{"compound": "Mn2Fe4Si2C", "space_group": "Fmmm", "method": "ML-r2SCAN", "C33 [GPa]": 284}
{"compound": "Fr3In2Cl9", "space_group": "Fmmm", "method": "ML-r2SCAN+rVV10", "C33 [GPa]": 35}
{"compound": "Ta2FePtSn2", "space_group": "I-42d", "method": "ML-r2SCAN", "C33 [GPa]": 300}
{"compound": "Cs2H2Se8S3", "space_group": "Amm2", "method": "ML-r2SCAN+rVV10", "C33 [GPa]": 14}
{"compound": "ZrPdGa", "space_group": "P63/mmc", "method": "ML-r2SCAN", "C33 [GPa]": 188}
{"compound": "ZrZn3Fe18Sn3Hg2", "space_group": "C2/m", "method": "ML-r2SCAN", "C33 [GPa]": 203}
{"compound": "SrCa2Ti2Ag18Sn9", "space_group": "Immm", "method": "ML-r2SCAN", "C33 [GPa]": 111}
{"compound": "Ba6Co6Sb4As2O3", "space_group": "P63/mmc", "method": "ML-r2SCAN+rVV10", "C33 [GPa]": 102}
{"compound": "Sr6Al18CuPd3", "space_group": "P-1", "method": "ML-r2SCAN", "C33 [GPa]": 113}
{"compound": "SrScPd2Zn4", "space_group": "Amm2", "method": "ML-r2SCAN", "C33 [GPa]": 99}
{"compound": "SrRh6Al6", "space_group": "Immm", "method": "ML-r2SCAN", "C33 [GPa]": 276}
{"compound": "BaBiS2F", "space_group": "P4/nmm", "method": "ML-r2SCAN+rVV10", "C33 [GPa]": 71}
{"compound": "Sr2Ni4PdAs3", "space_group": "P-4m2", "method": "ML-r2SCAN", "C33 [GPa]": 150}
{"compound": "DyInGe", "space_group": "I4mm", "method": "ML-r2SCAN", "C33 [GPa]": 115}
{"compound": "In3Rh4CO3", "space_group": "Immm", "method": "ML-r2SCAN", "C33 [GPa]": 259}
{"compound": "CdTc2Zn6", "space_group": "P6/mmm", "method": "ML-r2SCAN", "C33 [GPa]": 211}
{"compound": "LaSi2Ir5Au3", "space_group": "P-31m", "method": "ML-r2SCAN", "C33 [GPa]": 229}
{"compound": "Sc2CoTe4", "space_group": "C2/m", "method": "ML-r2SCAN+rVV10", "C33 [GPa]": 90}
{"compound": "BaCoRu", "space_group": "Imma", "method": "ML-r2SCAN", "C33 [GPa]": 94}
{"compound": "PtAu6Zn", "space_group": "I4/mmm", "method": "ML-r2SCAN", "C33 [GPa]": 180}
{"compound": "Y3Ir2Si4", "space_group": "P42/nmc", "method": "ML-r2SCAN", "C33 [GPa]": 223}
{"compound": "MgLaRu4Sn2", "space_group": "P-6m2", "method": "ML-r2SCAN", "C33 [GPa]": 137}
{"compound": "Co5Ir2Ga", "space_group": "Amm2", "method": "ML-r2SCAN", "C33 [GPa]": 348}
{"compound": "SrBi2(SO3)4", "space_group": "P2/m", "method": "ML-r2SCAN+U", "C33 [GPa]": 77}